Approximate values: calculated results with some random noise added.

As for Pt solute in Ir at 450 K, the E_seg at the most stable site with approximate r²SCAN comes out at -0.50 eV.
The approximate r²SCAN value of the barrier to migration in the [0 0 1] direction for He interstitial migration in rutile GeO2 (P4_2/mnm, no. 136, q=0) is about 0.18 eV.
The approximate r²SCAN data give the E_bind of the vacancy-impurity complex (attractive if > 0) for Mn migration by the vacancy mechanism in Rh (Fm-3m, fcc, on Rh's site, paired with a vacancy of Rh) as about 0.0 eV.
Within the approximate r²SCAN approximation, the E_m (3D) for migration of the Fe(Ga)–Vac(Ga) pair in zinc-blende GaSb (F-43m, no. 216, q=-3, unpaired electrons: 5) takes the value 1.26 eV.
System: Al on Ti's site next to N on O's site in anatase TiO2 (I41/amd); functional: approximate HSE; complex binding energy (energy released on pairing) for (Al(Ti)-N(O))^{•} formed from Al(Ti)′ + N(O)^{••}: about 0.55 eV.
The E_m (3D) for Al migration by the vacancy mechanism in Rh (Fm-3m, fcc, on Rh's site, paired with a vacancy of Rh), according to approximate r²SCAN, is about 1.34 eV.
In the case of Be on Al's site next to Te on As's site in zinc-blende AlAs (F-43m), the complex binding energy (energy released on pairing) for neutral pair from neutral constituents from approximate HSE is about 2.3 eV.
